Estimates for ideal, clean interfaces

ML-predicted r2SCAN+rVV10 run on IrO2(101) deposited on GeS(100) (remark: this method failed a lab check: work of separation) finished: interfacial work of separation = 1.2 J/m2
ML-predicted r2SCAN+rVV10 run on Zn(0001)/Mo2N(101) (anti-anatase type) (remark: this method has passed no lab check, and failed one on pairs that react) finished: interfacial work of separation = 2.23 J/m2